Machine-learning estimates, not calculations

With ML-r2SCAN+rVV10, we obtain for fcc copper(100) on a monoclinic bismuth dioxide (100) substrate (remark: this method failed a lab check: work of separation) a work of separation of 1.2 J/m².
Calculations on tetragonal trinickel phosphide (100) on a cubic lithium bromide (100) substrate with ML-r2SCAN+rVV10 (remark: this method failed a lab check: work of separation) yield a work of separation of 0.6 J/m².
With ML-r2SCAN+rVV10, we obtain for tetragonal yttrium disilicide (001) on a WC-type zirconium monotelluride (11-20) substrate a work of separation of 1.5 J/m².
With ML-r2SCAN+rVV10, we obtain for fcc lead(100) on a CaCu5-type YCo5(0001) substrate a work of separation of 2.3 J/m².
With ML-r2SCAN+rVV10, we obtain for perovskite praseodymium scandate (101) on a cubic magnesium sulfide (100) substrate a work of separation of 1.1 J/m².
Calculations on MAX-phase Ti2AlN(0001) on a tetragonal TiAlN2(001) [rock salt (100)] substrate with ML-r2SCAN+rVV10 yield a work of separation of 3.2 J/m².
With ML-r2SCAN+rVV10, we obtain for fluorite-type praseodymium dihydride (110) on a tetragonal barium peroxide (001) substrate (remark: this method failed a lab check: work of separation) a work of separation of 2.7 J/m².
With ML-r2SCAN+rVV10, we obtain for hexagonal cadmium sulfide (10-10) on an α-BaCu2S2(100) substrate a work of separation of 0.9 J/m².
Calculations on I4/mcm Mo2B(001) on F-43m BN(100) with ML-r2SCAN+rVV10 (remark: this method failed a lab check: work of separation) yield a work of separation of 4.5 J/m².
With ML-r2SCAN+rVV10, we obtain for hexagonal ruthenium(0001) on a cubic Sc3InN(111) substrate a work of separation of 4.4 J/m².
With ML-r2SCAN+rVV10, we obtain for tetragonal CoPt(001) on a hexagonal niobium disilicide (10-10) substrate a work of separation of 4.6 J/m².
Calculations on Fd-3m MgAl2O4(110) on P31c Ge3N4(10-10) with ML-r2SCAN+rVV10 yield a work of separation of 2.2 J/m².
With ML-r2SCAN+rVV10, we obtain for Fd-3m LaMg2(100) on P4/nmm BiOI(001) (remark: this method failed a lab check: work of separation) a work of separation of 0.6 J/m².
With ML-r2SCAN+rVV10, we obtain for hexagonal tungsten mononitride (0001) on a C40 tantalum digermanide (10-11) substrate a work of separation of 4.5 J/m².
With ML-r2SCAN+rVV10, we obtain for Fm-3m Pt(100) on Pnma CsPbBr3(010) (remark: this method failed a lab check: work of separation) a work of separation of 1.2 J/m².
Calculations on P-6m2 LiPd(10-10) on I-42d MgSiAs2(110) with ML-r2SCAN+rVV10 (remark: this method failed a lab check: work of separation) yield a work of separation of 2 J/m².
Calculations on cubic niobium nitride (100) on a tetragonal neodymium oxybromide (001) substrate with ML-r2SCAN+rVV10 (remark: this method failed a lab check: work of separation) yield a work of separation of 0.5 J/m².
With ML-r2SCAN+rVV10, we obtain for cubic xenon(111) on an antiperovskite K3OI(110) substrate a work of separation of 0.1 J/m².
Calculations on Fm-3m TiN(100) on P42/mnm NiF2(110) with ML-r2SCAN+rVV10 (remark: this method failed a lab check: work of separation) yield a work of separation of 0.9 J/m².
With ML-r2SCAN+rVV10, we obtain for α-Ta(110) on a cubic copper tantalum sulfide (110) substrate (remark: this method failed a lab check: work of separation) a work of separation of 2.5 J/m².
Calculations on P-3m1 SrMg2N2(0001) on R-3m B6P(0001) with ML-r2SCAN+rVV10 yield a work of separation of 2 J/m².
With ML-r2SCAN+rVV10, we obtain for tetragonal Nb4N5(100) on a hexagonal beryllium oxide (11-20) substrate (remark: this method failed a lab check: work of separation) a work of separation of 1.2 J/m².
Calculations on La(111) on Li2O(110) (antifluorite structure) with ML-r2SCAN+rVV10 (remark: this method failed a lab check: a work of adhesion's change between two substrates) yield a work of separation of 1.1 J/m².
With ML-r2SCAN+rVV10, we obtain for rhombohedral titanium(III) oxide (01-12) on a monoclinic InGa3N4(010) [wurtzite (11-20)] substrate (remark: this method failed a lab check: work of separation) a work of separation of 2.7 J/m².
With ML-r2SCAN+rVV10, we obtain for orthorhombic hafnium monosilicide (210) on a cubic cesium tellurium chloride (100) substrate (remark: this method failed a lab check: work of separation) a work of separation of 0.4 J/m².
Calculations on tetragonal K2HgO2(001) on a cubic yttrium nitride (100) substrate with ML-r2SCAN+rVV10 yield a work of separation of 0.5 J/m².
With ML-r2SCAN+rVV10, we obtain for the Cu3Au(111)/tin dioxide (101) interface (remark: this method failed a lab check: a work of adhesion's change between two substrates) a work of separation of 1.8 J/m².
Calculations on fcc copper(100) on a tetragonal Zr3GeO8(001) substrate with ML-r2SCAN+rVV10 (remark: this method failed a lab check: work of separation) yield a work of separation of 1.2 J/m².
Calculations on Pm-3m SrTl(110) on Cmcm LaRh(010) with ML-r2SCAN+rVV10 yield a work of separation of 1.2 J/m².
With ML-r2SCAN+rVV10, we obtain for rhombohedral KSmS2(10-14) on a cubic aluminum antimonide (110) substrate a work of separation of 0.5 J/m².
Calculations on hexagonal magnesium(0001) on a cubic scandium dodecaboride (111) substrate with ML-r2SCAN+rVV10 yield a work of separation of 4.1 J/m².
Calculations on orthorhombic copper germanium telluride (010) on a β-Ta2N(11-2-1) substrate with ML-r2SCAN+rVV10 yield a work of separation of 2 J/m².